Estimates for ideal, clean interfaces

{"compound": "CrB₄ (100) deposited on NbPd₃ (001)", "method": "ML-estimated r²SCAN+rVV10", "work of separation [J m-2]": 5.9}
{"compound": "Ir (111) bonded to LaGaO₃ (010)", "method": "ML-estimated r²SCAN+rVV10", "remark": "this method failed a lab check: a work of adhesion's change between two substrates", "work of separation [J m-2]": 2.2}
{"compound": "Pm-3m HfRu(100) on P63/mmc SrAgP(0001)", "method": "ML-estimated r²SCAN+rVV10", "remark": "this method failed a lab check: work of separation", "work of separation [J m-2]": 2.6}
{"compound": "TaP (103) deposited on CuAl₂ (211)", "method": "ML-estimated r²SCAN+rVV10", "work of separation [J m-2]": 2.1}
{"compound": "Pnma IrGe(001) on Pm-3m YbIn(111)", "method": "ML-estimated r²SCAN+rVV10", "work of separation [J m-2]": 2.4}
{"compound": "TaN (101̄0) (P6̄m2) deposited on TbZn (100)", "method": "ML-estimated r²SCAN+rVV10", "work of separation [J m-2]": 3.1}
{"compound": "P42/mnm IrO2(100) on C2/m BaBiO3(111)", "method": "ML-estimated r²SCAN+rVV10", "remark": "this method failed a lab check: work of separation", "work of separation [J m-2]": 2.2}
{"compound": "Pt₂Si₃ (0001) deposited on GaAs (111)B", "method": "ML-estimated r²SCAN+rVV10", "remark": "this method failed a lab check: work of separation", "work of separation [J m-2]": 2.1}
{"compound": "Ga (010) bonded to Sc₂Si₂O₇ (110)", "method": "ML-estimated r²SCAN+rVV10", "remark": "this method failed a lab check: a work of adhesion's change between two substrates", "work of separation [J m-2]": 0.5}
{"compound": "Se (101̄0) deposited on CeO₂ (110)", "method": "ML-estimated r²SCAN+rVV10", "work of separation [J m-2]": 0.4}
{"compound": "Pm-3m HoRh(100) on Pm-3m LaMg(110)", "method": "ML-estimated r²SCAN+rVV10", "work of separation [J m-2]": 3.2}
{"compound": "ScNi₂ (111) deposited on CsF (110)", "method": "ML-estimated r²SCAN+rVV10", "remark": "this method failed a lab check: work of separation", "work of separation [J m-2]": 1}
{"compound": "RuO₂ (101) deposited on Ti₅Se₄ (110)", "method": "ML-estimated r²SCAN+rVV10", "work of separation [J m-2]": 2.4}
{"compound": "Ti₅Al₂C₃ (0001) deposited on ZnRh₂O₄ (111)", "method": "ML-estimated r²SCAN+rVV10", "remark": "this method failed a lab check: work of separation", "work of separation [J m-2]": 4}
{"compound": "Tb (101̄0) deposited on bcc W (110)", "method": "ML-estimated r²SCAN+rVV10", "work of separation [J m-2]": 3.6}
{"compound": "CaSO₄ (001) deposited on Na₂PtO₂ (011)", "method": "ML-estimated r²SCAN+rVV10", "work of separation [J m-2]": 0.5}
{"compound": "Fddd TiSi2(001) on Pm-3m TaIr3(111)", "method": "ML-estimated r²SCAN+rVV10", "work of separation [J m-2]": 5.1}
{"compound": "I4/mcm Cr5B3(101) on P6/mmm LaZn5(10-10)", "method": "ML-estimated r²SCAN+rVV10", "work of separation [J m-2]": 3.7}
{"compound": "Ag (100) deposited on NaScO₂ (101̄4)", "method": "ML-estimated r²SCAN+rVV10", "remark": "this method failed a lab check: work of separation", "work of separation [J m-2]": 0.6}
{"compound": "Ir₂P (110) deposited on YSi (010)", "method": "ML-estimated r²SCAN+rVV10", "work of separation [J m-2]": 3.5}
{"compound": "MgSiN₂ (100) deposited on AgInO₂ (011̄2)", "method": "ML-estimated r²SCAN+rVV10", "work of separation [J m-2]": 1.7}
{"compound": "Fddd TiGe2(010) on F-43m GaSb(100)", "method": "ML-estimated r²SCAN+rVV10", "remark": "this method failed a lab check: work of separation", "work of separation [J m-2]": 1.3}
{"compound": "K (100) deposited on LaRu₂ (100)", "method": "ML-estimated r²SCAN+rVV10", "work of separation [J m-2]": 1.1}
{"compound": "Pnnm NiSb2(010) on Pnma Sr2Sn(100)", "method": "ML-estimated r²SCAN+rVV10", "remark": "this method failed a lab check: work of separation", "work of separation [J m-2]": 1.5}
{"compound": "Pt₃Sn (111) bonded to Si-terminated W₅Si₃ (110)", "method": "ML-estimated r²SCAN+rVV10", "remark": "this method has passed no lab check, and failed one on pairs that react", "work of separation [J m-2]": 2.9}
{"compound": "Pna21 ZnCl2(100) on Immm Rb2PtS2(011)", "method": "ML-estimated r²SCAN+rVV10", "work of separation [J m-2]": 0.8}
{"compound": "W₂B (101) deposited on PbSe (110)", "method": "ML-estimated r²SCAN+rVV10", "remark": "this method failed a lab check: work of separation", "work of separation [J m-2]": 2}
{"compound": "Ni₃S₂ (101̄1) deposited on Hf₅Ge₃ (101̄0)", "method": "ML-estimated r²SCAN+rVV10", "work of separation [J m-2]": 3.3}
{"compound": "Au (001) bonded to CaZrO₃ (001)", "method": "ML-estimated r²SCAN+rVV10", "remark": "this method failed a lab check: a work of adhesion's change between two substrates", "work of separation [J m-2]": 0.9}
{"compound": "ScSb (100) deposited on CoB (001)", "method": "ML-estimated r²SCAN+rVV10", "work of separation [J m-2]": 2.5}
{"compound": "P63/mmc Er(0001) on Fm-3m CaF2(111)", "method": "ML-estimated r²SCAN+rVV10", "remark": "this method failed a lab check: work of separation", "work of separation [J m-2]": 0.7}
{"compound": "Sr₂Ru₃O₁₀ (100) deposited on YH₂ (111)", "method": "ML-estimated r²SCAN+rVV10", "work of separation [J m-2]": 3.3}